Formula  Symmetry  Case  Functional  Remark  Result
cubic CdF₂(110) on top of cubic GaSb(110), coincidence cell 2  -  -  ML-r2SCAN+rVV10 with HSE06 band edges  -  valence band offset ΔEv (positive if lower in GaSb) -5.03 eV
orthorhombic Hf1 S3  Cmcm, no. 63  N incorporated on the S sublattice (N_S), at the defect's most favorable μ limit  ML-r2SCAN+rVV10 with HSE06 band edges  further charges may be stable  formation energy (EF = Eg/2) 2.61 eV